# Machine-learning estimates for possibly hypothetical materials (not calculations)

crystal & space group & system & functional & remark & result \\
\hline
RhGa & Pm-3m & (110) surface & ML-r2SCAN & - & adsorption energy of S by r2SCAN -1.14 eV \\
Ni$_3$Cu & P4/mmm & - & ML-r2SCAN & without LO-TO splitting & highest zone-center phonon frequency 299 cm-1 \\
film of cubic Mg$_2$Sn (111) on cubic InP (100) & - & - & ML-r²SCAN+rVV10 & this method failed a lab check & work of separation 1.15 J/m² \\
amorphous Al54Hf25Ni21 oxynitride with 28% N & - & - & ML-r²SCAN+rVV10 & a learned potential made the glass & formation energy -2.58 eV/atom \\
a-Ti$_{27.3}$B$_{7.3}$O$_{65.5}$ & - & - & ML-r2SCAN & a learned potential made the glass & static dielectric constant 23.3 \\
bilayer HfNCl & - & - & ML-r²SCAN+rVV10 & this method failed a lab check & work of separation 0.251 J/m² \\
GaAs0.5625Sb0.4375/Hg0.125Zn0.875Se on GaAs(001) & - & - & ML-HSE06+SOC & this method failed a lab check & electron barrier from the first layer into the second -0.29 eV \\
ErNi5Si3 & Pnma & - & ML-r2SCAN & without LO-TO splitting & highest zone-center phonon frequency 440 cm-1 \\
MgAl$_2$SiP$_4$ & P2$_1$ & - & ML-HSE06 & - & predicted band gap 2.36 eV \\
film of cubic LaSe (100) on Mn5Si3-type Y$_5$Si$_3$ (10$\bar{1}$0) & - & - & ML-r²SCAN+rVV10 & this method failed a lab check & work of separation 1.45 J/m² \\
ScGa$_7$Al$_{24}$N$_{32}$ & Cm & - & ML-r2SCAN & - & static dielectric constant 8.7 \\
Lu$_3$Fe$_4$Ge$_4$ & Immm & - & ML-r2SCAN & - & shear modulus 64 GPa \\
Nb$_2$NiRuSn$_2$ & I$\bar{4}$2d & Bi replacing Sn & ML-DD-RSH-CAM & further charges may be stable & transition level above valence band (0/-1) 0.78 eV \\
Ti$_4$P$_3$/InP (100) interface & - & - & ML-r²SCAN with HSE06 band edges & this method failed a lab check & electron barrier 0.39 eV \\
orthorhombic AlInN$_2$ (010) [wurtzite (10-10)] with a fcc Co (100) overlayer & - & - & ML-r²SCAN+rVV10 with HSE06 band edges & this method failed a lab check & electron barrier 0.70 eV \\
a-GeSiTe (atomic ratio Ge:Si:Te = 45:26:29) & - & - & ML-r²SCAN+rVV10 & a learned potential made the glass & Young's modulus 49.6 GPa \\
Zr & P6$_3$/mmc & titanium dissolved at low concentration & ML-r2SCAN & - & heat of solution from its element 0.26 eV \\
film of hexagonal Hf$_5$Ge$_3$ (0001) on chalcopyrite CuInTe$_2$ (103) & - & - & ML-r²SCAN+rVV10 & this method failed a lab check & work of separation 2.49 J/m² \\
amorphous Si75Sr17Ba8 oxynitride with 35% N & - & - & ML-r²SCAN with HSE06's shift & a learned potential made the glass; this method failed a lab check & predicted Tauc gap 5.10 eV \\
Tc$_5$As$_4$ & I4/m & migration of the Tc vacancy, path: the easiest & ML-r²SCAN on a learned potential's paths & - & migration barrier 2.94 eV \\
YNb$_4$Se$_8$ & P6$_3$/mmc & - & ML-r2SCAN & - & plasma frequency 1.49 eV \\
a-Zn$_{14.1}$Si$_{9.9}$Hf$_{7.2}$Ti$_{6.8}$O$_{62}$ & - & - & ML-r²SCAN+rVV10 & a learned potential made the glass & formation energy -2.81 eV/atom \\
(110)-oriented As$_2$Ge$_2$Se surface & Imm2 & from the bulk band edges & ML-HSE06 & - & ionization energy 5.27 eV \\
VZn$_3$/AlSb (001) interface & - & - & ML-r2SCAN & - & interface energy 0.92 J/m² \\
amorphous SiO2/HfO2 with an oxide layer of 75% La and 25% Ti & - & - & ML-r2SCAN & a learned potential made the glass; this method failed a lab check; the HfO2 is largely crystalline & threshold shift -0.496 V \\
junction between BaZrO$_3$ and KTaO$_3$ on a (001) YInO$_3$ substrate & - & - & an ML model of a dielectric-dependent hybrid+SOC & this method failed a lab check & electron barrier from the first layer into the second -1.32 eV \\
NbSi$_2$/AlGaSb$_2$ (110) interface & - & - & ML-r²SCAN with HSE06 band edges & this method failed a lab check & electron barrier 0.41 eV \\
BaSrGaSb & F-43m & - & ML-HSE06 & - & electronic permittivity 15.2 \\
ScRhCl6 & C2 & - & ML-r²SCAN+rVV10 & - & predicted band gap 2.09 eV \\
Rh5Au4Zn2 & P-1 & (210) surface & ML-r2SCAN & - & surface energy 1.43 J/m2 \\
Mg(NO3)2 & R-3 & - & ML-r2SCAN & - & mean electron effective mass 7.9 m_e \\
hexagonal LiO (11$\bar{2}$0)/rhombohedral PrAlO$_3$ (10$\bar{1}$1) interface & - & - & ML-r²SCAN+rVV10 with HSE06 band edges & 4f levels left out & valence offset (film less substrate) 0.21 eV \\